Machine-learning estimates, not calculations

crystal; method; remark; result
ZrS2 (0001) [P-3m1] with a TiTc (111) [Pm-3m] overlayer; estimated r²SCAN+rVV10; this method failed a lab check: work of separation; work per unit area to separate the interface into two free surfaces 2.08 J/m2
Co2MnAl (100) [Fm-3m] with a Fe2B (001) [I4/mcm] overlayer; estimated r²SCAN+rVV10; -; work per unit area to separate the interface into two free surfaces 4.79 J/m2
InGaO3 (0001) [P63/mmc] with a Nb21S8 (100) [I4/m] overlayer; estimated r²SCAN+rVV10; this method failed a lab check: work of separation; work per unit area to separate the interface into two free surfaces 2.66 J/m2
Pnnm Pd2B(101) on P-3m1 Ba5Ta4O15(0001); estimated r²SCAN+rVV10; this method failed a lab check: work of separation; work per unit area to separate the interface into two free surfaces 0.82 J/m2
Im-3m V(100) on R3m BaTiO3(11-20); estimated r²SCAN+rVV10; this method failed a lab check: work of separation; work per unit area to separate the interface into two free surfaces 2.19 J/m2
ScSi (111) [Cmcm] with a CoSn (10-10) [P6/mmm] overlayer; estimated r²SCAN+rVV10; -; work per unit area to separate the interface into two free surfaces 2.64 J/m2
ZnGeAs2 (100) [I-42d] with a ZnIn2Se4 (100) [I-4] overlayer; estimated r²SCAN+rVV10; -; work per unit area to separate the interface into two free surfaces 1.35 J/m2
La (001)/Al-ended Ti3AlC2 (0001) (312 MAX structure) interface; estimated r²SCAN+rVV10; this method has passed no lab check, and failed one on pairs that react; reversible work per unit area to separate the interface into two free surfaces 2.22 J/m2
CsN3 (100) [I4/mcm] with an Ag3AsS4 (010) [Pmn21] overlayer; estimated r²SCAN+rVV10; -; work per unit area to separate the interface into two free surfaces 0.38 J/m2
Ni (110) [Fm-3m] with a HfSi (210) [Pnma] overlayer; estimated r²SCAN+rVV10; -; work per unit area to separate the interface into two free surfaces 4.07 J/m2
NiSb (10-10) [P63/mmc] with a Ru (10-10) [P63/mmc] overlayer; estimated r²SCAN+rVV10; -; work per unit area to separate the interface into two free surfaces 2.75 J/m2
TaN (100) [Fm-3m] with a Pt3Te4 (0001) [R-3m] overlayer; estimated r²SCAN+rVV10; -; work per unit area to separate the interface into two free surfaces 1.21 J/m2